formula; space group; functional; static dielectric constant κ
monoclinic K₃Co₂F₇; C2; ML-r2SCAN+U and HSE06; 7
monoclinic SrVO₂(PO₄); P2₁/c; ML-r2SCAN meta-GGA; 11